Estimates for ideal, clean interfaces

We ran ML-predicted r2SCAN+rVV10 on an As2Te3(001) (C2/m)/Ba2PbO4(112) (I4/mmm) stack and found that its work of separation is 0.78 J/m^2.
We ran ML-predicted r2SCAN+rVV10 on a CuI(111)B (F-43m)/AlPO4(0001) (P3121) stack and found that its work of separation is 0.3 J/m^2.
When Fm-3m YSb(100) on I41md NbP(101) is calculated with ML-predicted r2SCAN+rVV10, the work of separation is 1.66 J/m^2.
We ran ML-predicted r2SCAN+rVV10 on a TaB(111) (Cmcm)/Ir4Si5(001) (P21/m) stack and found that its work of separation is 3.91 J/m^2.
We ran ML-predicted r2SCAN+rVV10 on a SnF4(001) (I4/mmm)/LaOBr(001) (P4/nmm) stack and found that its work of separation is 0.46 J/m^2.
When a Mo3Ga(100) (Pm-3n)/YZn(110) (Pm-3m) stack is calculated with ML-predicted r2SCAN+rVV10, the work of separation is 3.3 J/m^2.
We ran ML-predicted r2SCAN+rVV10 on an YNbO4(010) (C2/c)/BiGaO3(010) (Pcca) stack and found that its work of separation is 0.27 J/m^2.
We ran ML-predicted r2SCAN+rVV10 on a MnPt(101) (P4/mmm)/Co(111) (Fm-3m) stack and found that its work of separation is 4.05 J/m^2.
We ran ML-predicted r2SCAN+rVV10 on a HfC(100) (Fm-3m)/Cr3C(001) (Pnma) stack and found that its work of separation is 4.03 J/m^2.
We ran ML-predicted r2SCAN+rVV10 on a HfIr3(100) (Pm-3m)/Sr3Ti2O7(001) (I4/mmm) stack (remark: this method failed a lab check: work of separation) and found that its work of separation is 2.46 J/m^2.
We ran ML-predicted r2SCAN+rVV10 on a MoGe2(001) (Pnma)/SrPd5(10-10) (P6/mmm) stack and found that its work of separation is 3.67 J/m^2.
We ran ML-predicted r2SCAN+rVV10 on a CoSn(20-21) (P6/mmm)/Re(10-11) (P63/mmc) stack and found that its work of separation is 4.12 J/m^2.
When a Ge2As2Te5(0001) (P-3m1)/SiO2(001) (P41212) stack is calculated with ML-predicted r2SCAN+rVV10, the work of separation is 0.67 J/m^2.
When a BaAg5(0001) (P6/mmm)/Ti3InN(111) (Pm-3m) stack is calculated with ML-predicted r2SCAN+rVV10, the work of separation is 2.52 J/m^2.
When a ZrSiSe(001) (P4/nmm)/Bi2Ir2O7(100) (Fd-3m) stack is calculated with ML-predicted r2SCAN+rVV10, the work of separation is 0.68 J/m^2.
We ran ML-predicted r2SCAN+rVV10 on a Bi2Sn2O7(110) (Fd-3m)/CaF2(110) (Fm-3m) stack and found that its work of separation is 0.78 J/m^2.
When a ZrN(100) (Fm-3m)/TlInSe2(110) (I4/mcm) stack is calculated with ML-predicted r2SCAN+rVV10 (remark: this method failed a lab check: work of separation), the work of separation is 1.29 J/m^2.
When an IrGe4(0001) (P3121)/YbHg(111) (Pm-3m) stack is calculated with ML-predicted r2SCAN+rVV10, the work of separation is 2.15 J/m^2.
When a TiO(001) (C2/m)/MoO2(101) (P42/mnm) stack is calculated with ML-predicted r2SCAN+rVV10, the work of separation is 2.84 J/m^2.
When a Ra(110) (Im-3m)/CaNb2O6(010) (Pbcn) stack is calculated with ML-predicted r2SCAN+rVV10 (remark: this method failed a lab check: work of separation), the work of separation is 0.99 J/m^2.
When a LaGa2(0001) (P6/mmm)/Ir(111) (Fm-3m) stack is calculated with ML-predicted r2SCAN+rVV10, the work of separation is 4.04 J/m^2.
When a NbAs(001) (I41md)/VH2(111) (Fm-3m) stack is calculated with ML-predicted r2SCAN+rVV10, the work of separation is 3.1 J/m^2.
We ran ML-predicted r2SCAN+rVV10 on Fm-3m Rb2Te(111) on Pmc21 AlGaN2(010) [wurtzite (10-10)] and found that its work of separation is 0.79 J/m^2.
We ran ML-predicted r2SCAN+rVV10 on a SiSe2(010) (Ibam)/BaZrO3(100) (Pm-3m) stack and found that its work of separation is 0.4 J/m^2.
When Zr(0001) on a SnO2(100) substrate is calculated with ML-predicted r2SCAN+rVV10 (remark: this method failed a lab check: a work of adhesion's change between two substrates), the work of separation is 5.53 J/m^2.
We ran ML-predicted r2SCAN+rVV10 on a Fe3Si(100) (Fm-3m)/ZnGeAs2(100) (I-42d) stack (remark: this method failed a lab check: work of separation) and found that its work of separation is 2.83 J/m^2.
When Fm-3m TaN(100) on P63/mmc Os(0001) is calculated with ML-predicted r2SCAN+rVV10, the work of separation is 4.32 J/m^2.
When an ErMg(111) (Pm-3m)/LuRh2(111) (Fd-3m) stack is calculated with ML-predicted r2SCAN+rVV10, the work of separation is 4.24 J/m^2.
When P-43n Ag3PO4(110) on R3m GeTe(11-20) is calculated with ML-predicted r2SCAN+rVV10, the work of separation is 1.02 J/m^2.
We ran ML-predicted r2SCAN+rVV10 on Cmcm TiSi2(010) on Pm-3m Ni3Si(110) and found that its work of separation is 5.1 J/m^2.
We ran ML-predicted r2SCAN+rVV10 on a ZrSi2(010) (Cmcm)/MgSc2S4(100) (Fd-3m) stack (remark: this method failed a lab check: work of separation) and found that its work of separation is 1.44 J/m^2.
When a TlInS2(0001) (P63/mmc)/GeSe(100) (Pnma) stack is calculated with ML-predicted r2SCAN+rVV10, the work of separation is 0.26 J/m^2.